At the ML-r²SCAN level, Al7S10 (space group No. 155) shows a largest energy harvesting figure of merit e31,f²/ε of 0.21 GPa.
At the ML-r²SCAN+rVV10 and r²SCAN level, Ag2GeSe2Te (space group No. 36) shows a largest energy harvesting figure of merit e31,f²/ε of 0.36 GPa.
According to ML-r²SCAN, Fe7Y3Sr6K2S21 (space group No. 5) has a largest energy harvesting figure of merit e31,f²/ε of 0.46 GPa.
At the ML-r²SCAN level, YHO (space group No. 216) shows a largest energy harvesting figure of merit e31,f²/ε of 0.37 GPa.
According to ML-r²SCAN, GaYSr2S5 (space group No. 36) has a largest energy harvesting figure of merit e31,f²/ε of 0.59 GPa.
At the ML-r²SCAN level, CsK3P2O7 (space group No. 20) shows a largest energy harvesting figure of merit e31,f²/ε of 0.24 GPa.
According to ML-r²SCAN, RbH2PO4 (space group No. 4) has a largest energy harvesting figure of merit e31,f²/ε of 0.25 GPa.
According to ML-r²SCAN, Sr3Ge6O9N4 (space group No. 143) has a largest energy harvesting figure of merit e31,f²/ε of 1.39 GPa.
At the ML-r²SCAN level, MgZrAs2O8 (space group No. 119) shows a largest energy harvesting figure of merit e31,f²/ε of 1.82 GPa.
According to ML-r²SCAN, ZnP2 (space group No. 33) has a largest energy harvesting figure of merit e31,f²/ε of 0.04 GPa.
According to ML-r²SCAN+U and HSE06, MnAsOFr (space group No. 29) has a largest energy harvesting figure of merit e31,f²/ε of 0.48 GPa.
According to ML-r²SCAN, Ga3Al3RaBa2O12 (space group No. 17) has a largest energy harvesting figure of merit e31,f²/ε of 0.93 GPa.
At the ML-r²SCAN+rVV10 and r²SCAN level, CsSmSnS4 (space group P212121) shows a largest energy harvesting figure of merit e31,f²/ε of 0.07 GPa.
According to ML-r²SCAN+rVV10 and r²SCAN, Sn2MnY6S14 (space group No. 143) has a largest energy harvesting figure of merit e31,f²/ε of 4.81 GPa.
At the ML-r²SCAN level, AgGe3TaO9 (space group P-6c2) shows a largest energy harvesting figure of merit e31,f²/ε of 0.17 GPa.
At the ML-r²SCAN+rVV10 and r²SCAN level, Bi2AgYS5 (space group No. 36) shows a largest energy harvesting figure of merit e31,f²/ε of 1.94 GPa.
At the ML-r²SCAN level, SnC (space group No. 216) shows a largest energy harvesting figure of merit e31,f²/ε of 0.15 GPa.
At the ML-r²SCAN+rVV10 and r²SCAN level, NdCsGeS4 (space group No. 19) shows a largest energy harvesting figure of merit e31,f²/ε of 0.02 GPa.
At the ML-r²SCAN level, Zn2BPN4 (space group No. 82) shows a largest energy harvesting figure of merit e31,f²/ε of 3.47 GPa.
At the ML-r²SCAN level, BiBeNa3Si2O8 (space group No. 18) shows a largest energy harvesting figure of merit e31,f²/ε of 0.64 GPa.
According to ML-r²SCAN, Ga3BP4 (space group I-42m) has a largest energy harvesting figure of merit e31,f²/ε of 0.32 GPa.
At the ML-r²SCAN level, Ta2Sr6O11 (space group No. 107) shows a largest energy harvesting figure of merit e31,f²/ε of 0.99 GPa.
At the ML-r²SCAN level, TlNa3TeSO4 (space group No. 198) shows a largest energy harvesting figure of merit e31,f²/ε of 0.16 GPa.
At the ML-r²SCAN level, InBiO3 (space group No. 161) shows a largest energy harvesting figure of merit e31,f²/ε of 46.04 GPa.
At the ML-r²SCAN+rVV10 and r²SCAN level, Cd2GeSe4 (space group No. 82) shows a largest energy harvesting figure of merit e31,f²/ε of 0.69 GPa.
At the ML-r²SCAN level, Al2Ga3P3S3 (space group No. 25) shows a largest energy harvesting figure of merit e31,f²/ε of 0.70 GPa.
At the ML-r²SCAN+rVV10 and r²SCAN level, Zn5OS4 (space group No. 79) shows a largest energy harvesting figure of merit e31,f²/ε of 1.32 GPa.
According to ML-r²SCAN+U and HSE06, Mn4Ca3BaO12 (space group No. 187) has a largest energy harvesting figure of merit e31,f²/ε of 0.37 GPa.
At the ML-r²SCAN+rVV10 and r²SCAN level, AgHoSe2 (space group No. 113) shows a largest energy harvesting figure of merit e31,f²/ε of 0.99 GPa.
At the ML-r²SCAN and HSE06 level, LaY3O7 (space group No. 20) shows a largest energy harvesting figure of merit e31,f²/ε of 0.22 GPa.
At the ML-r²SCAN+rVV10 and r²SCAN level, Al4As3Sb (space group Pmm2) shows a largest energy harvesting figure of merit e31,f²/ε of 0.05 GPa.
According to ML-r²SCAN+U and HSE06, LaSiON (space group No. 29) has a largest energy harvesting figure of merit e31,f²/ε of 2.44 GPa.